ML-r2SCAN meta-GGA gives La3CoO6 [Cmc21] a G-modulus of 42.9 GPa.
ML-r2SCAN meta-GGA gives tetragonal MnPt6Ga [P4/mmm, #123] a G-modulus of 77 GPa.
ML-r2SCAN meta-GGA predicts that hexagonal Ca2Y6In3 [P-62m, #189] has a G-modulus of 25.0 GPa.
ML-r2SCAN meta-GGA gives cubic Sr6Mg18Cr2Ir5Rh7 [Fm-3m, #225] a G-modulus of 36.2 GPa.
ML-r2SCAN meta-GGA predicts that orthorhombic Ba3Zn2Mg4 [Immm, #71] has a G-modulus of 10.5 GPa.
ML-r2SCAN meta-GGA predicts that rhombohedral AgSr3IrO6 [R-3c, #167] has a G-modulus of 46.8 GPa.
ML-r2SCAN meta-GGA predicts that orthorhombic ZnGaBO4 [Pnn2, #34] has a G-modulus of 71 GPa.
ML-r2SCAN+rVV10 predicts that ScMg2Sb [P4/mmm] has a G-modulus of 33.4 GPa.
ML-r2SCAN meta-GGA predicts that tetragonal Fe17Ge3Rh4C [I4/mmm, #139] has a G-modulus of 65 GPa.
ML-r2SCAN meta-GGA predicts that monoclinic Pt4Ag3Hg [C2/m, #12] has a G-modulus of 47.2 GPa.
ML-r2SCAN+U predicts that NiPtO4 [P4122] has a G-modulus of 66 GPa.
ML-r2SCAN meta-GGA gives triclinic K2Ta5CO15 [P-1, #2] a G-modulus of 59 GPa.